Within ML-r2SCAN with HSE06 band edges, a film of HfGe on SiGe (110) (remark: this method failed a lab check) is found to have an n-type Schottky barrier of 0.59 eV. Within ML-r2SCAN+rVV10, ML PtSe<sub>2</sub> in contact with Co (0001) is found to have an energy per unit area to separate the interface into unrelaxed slabs of 1.48 J/m2. Within ML-r2SCAN+U, YNi<sub>2</sub>SbO<sub>6</sub> (R3, no. 146) (remark: without LO-TO splitting) is found to have a highest optical phonon frequency at Γ of 685 cm⁻¹. A neutral sulfur monovacancy in Ni<sub>5</sub>S<sub>4</sub> (P2<sub>1</sub>/c, no. 14) (S-rich) was studied in ML-r2SCAN, where its E<sub>f</sub> equals 2.41 eV. The (N_Ni + Ni_N) defect complex in Ni<sub>8</sub>N<sub>2</sub>Si (C2/m, no. 12) (charge: 0) was studied in ML-r2SCAN, where its swap energy ΔE<sub>swap</sub> for two nearby atoms equals 4.00 eV. Within ML-r2SCAN, SrCa<sub>2</sub>B<sub>12</sub>O<sub>21</sub> (Pm, no. 6) (evaluated at temperature T = 300 K) is found to have a lattice contribution to thermal conductivity in the isotopically pure limit of 2.78 W/m·K. Within ML-HSE06, Ag3NbS4 (P-43m) is found to have a high-frequency dielectric constant of 4.52. BL MnMgSi<sub>2</sub>Se<sub>6</sub> was studied in ML-r2SCAN+rVV10 (remark: this method failed a lab check), where its work of adhesion (W<sub>ad</sub>) equals 0.253 J/m2. Within ML-r2SCAN, Sn<sub>3</sub>RhInPt<sub>2</sub>Ge<sub>2</sub> (Amm2, no. 38) is found to have a Drude plasma frequency of 4.46 eV. Y<sub>2</sub>O<sub>3</sub>–SiO<sub>2</sub>–TiO<sub>2</sub> glass (55 mol% Y<sub>2</sub>O<sub>3</sub>, 31 mol% SiO<sub>2</sub>, 14 mol% TiO<sub>2</sub>) was studied in ML-HSE06 (remark: a learned potential made the glass), where its predicted electronic gap counting tail states equals 4.78 eV. Within ML-r2SCAN+rVV10 with HSE06 band edges, a rhombohedral LaAlO<sub>3</sub> (10-14)/orthorhombic CaBr<sub>2</sub> (110) junction, fit 2 is found to have a valence band discontinuity ΔE<sub>v</sub> (positive if higher in the film) of -0.33 eV. Within ML-r2SCAN+rVV10, a film of anti-K2NiF4-type Ca<sub>4</sub>P<sub>2</sub>O (001) on tetragonal NiF<sub>2</sub> (100) (remark: this method failed a lab check) is found to have an ideal work of separation (W<sub>sep</sub>) of 1.10 J/m2.